Rough figures, taken from calculations and perturbed at random.

When Ta migration by the vacancy mechanism in Ir (Fm-3m, fcc, on Ir's site, paired with a vacancy of Ir) is treated with approximate DFT (r2SCAN), the vacancy formation energy (Evf) is 1.34 eV.
Approximate DFT (r2SCAN) E_seg (relative to bulk In0.5Al0.5As) for Si_Al, Si_Ga or Si_In at the In0.5Al0.5As/In0.5Ga0.5As(001) interface (sheet concentration of 0.72×10¹⁴ atoms/cm²): -0.28 eV.
The approximate DFT (r2SCAN) Eb (energy cost of separating the pair) for Li_Ga⁺ + Zr_Ga⁺ → (Li_Ga-Zr_Ga)²⁺ for the Li_Ga–Zr_Ga center in beta-gallium sesquioxide is -0.1 eV.
Q: What is the approximate DFT (r2SCAN) 3D migration barrier for interstitial iron diffusion in monoclinic hafnium(IV) oxide (charge state +3, unpaired electrons: 3) (remark: If the spin changes on the way, to 5 unpaired electrons, the barrier in r2SCAN could be as low as 3.09 eV; If the spin changes on the way, to 5 unpaired electrons, the barrier in HSE06 could be as low as 2.86 eV)? A: 3.36 eV.
For a system consisting of Cd solute in Ti at 900 K, the approximate DFT (r2SCAN) segregation free energy at grain boundaries (ΔF_seg) is -0.31 eV.
